| Compound | Space group | Case | Theory | Remark | Result |
|---|---|---|---|---|---|
| Bi₇Ni₅Sr₂As₂O₃₀ | No. 225 | - | ML-HSE06 | - | estimated band gap 0.0 eV |
| ordered Mg₀.₇₅Cd₀.₂₅Se | No. 215 | Cd_Se | ML-HSE06 | further charges may be stable | transition level above valence band (+1/0) 2.2 eV |
| a-MgSiZrOx (Mg:Si:Zr = 47:34:19) | - | - | ML-r²SCAN+rVV10 | a learned potential made the glass | Young's modulus 109 GPa |
| Fd3̄m Si(100) with a Pnnm OsAs₂(010) overlayer | - | - | ML-r²SCAN+rVV10 with HSE06 band edges | - | valence offset (film less substrate) -0.7 eV |
| GaCaF₅ | No. 14 | - | ML-r2SCAN | - | bulk modulus 64 GPa |
| a-As–Se (22 at.% As and 78 at.% Se) | - | - | ML-r²SCAN+D3 | a learned potential made the glass | estimated gap without tail states 1.6 eV |
| HgBeO2 | P-4m2 | at 300 K | ML-r²SCAN+rVV10 | - | isotopically pure lattice thermal conductivity 7 W/(m K) |
| Pm3̄m Ca₃BiN(110) with an I4̄2d AgAlTe₂(110) overlayer | - | - | ML-r²SCAN+rVV10 with HSE06 band edges | - | valence offset (film less substrate) -1.5 eV |
| β-Ga₁.₅In₀.₅O₃–β-In₀.₅Al₁.₅O₃ heterointerface, strained to β-Ga₂O₃ (001) | - | - | an ML model of a dielectric-dependent hybrid with spin–orbit coupling | this method failed a lab check | electron barrier from the first layer into the second 1.1 eV |
| ZnAl2ZrN4 | Pmn21 | - | ML-r2SCAN | - | estimated band gap 3.5 eV |
| Pt(111) on TiO2(101) (anatase structure) | - | - | ML-r²SCAN+rVV10 with HSE06 band edges | - | electron barrier 0.6 eV |
| K₂InCO₇P | No. 11 | - | ML-r2SCAN | - | mean electron mass 0.6 m_e |
| AgNbO₃–PbSnO₃ heterointerface, strained to SrHfO₃ (001) | - | - | an ML model of a dielectric-dependent hybrid with spin–orbit coupling | this method failed a lab check | hole barrier from the first layer into the second 0.3 eV |
| c-BN(110) covered by ZrAg | - | - | ML-r2SCAN | - | interface energy 2.7 J/m² |
| CuCoCe₆B₂S₁₄ | No. 6 | - | ML-HSE06 | - | estimated band gap 1.7 eV |
| Pb₄Pd₂Ca₃ | No. 12 | (0 1 0)-oriented surface | ML-r2SCAN | - | surface energy 0.7 J/m2 |
| Sc₈Ge₃AsSe₄ | No. 166 | - | ML-r2SCAN | - | energy of formation -1.5 eV/atom |
| a-ZrO₂ with a crystalline TaAlN₂ metal gate | - | - | ML-r2SCAN | a learned potential made the glass | unrelaxed work of separation 2.7 J/m² |
| Pd₃Co₃TiTa₉O₂₄ | No. 65 | - | ML-HSE06 | - | estimated band gap 0.7 eV |
| BeAg₂GeS₄ | No. 82 | Ag_Ge | ML-r²SCAN with HSE06 band edges | further charges may be stable | transition level above valence band (0/-1) 1.0 eV |
| TaTiSe₄ | No. 10 | - | ML-r²SCAN+D4 | - | estimated band gap 0.0 eV |
| GaCoZnO₄ | No. 160 | - | ML-r²SCANh | without LO-TO splitting | top optical phonon 706 cm-1 |
| TcUS₃ | No. 62 | - | ML-PBEsol | - | phonon-limited resistivity at 300 K 199 μΩ cm |
| AlFeAc₂O₆ | No. 127 | - | ML-r²SCAN+U | - | estimated band gap 2.6 eV |